formula, symmetry, method, remark, estimated band gap [eV]
Lu2Sr3Te6, "P4_2/ncm, No. 138", ML-HSE, -, 1.4
SrSbPaO6, "P312, No. 149", ML-HSE, -, 4.9
HfHgS2, "P3m1, No. 156", ML-evGW0, -, 1.1
NiMnPr6O4F16, "Cc, No. 9", ML-HSE, 4f levels left out, 3.2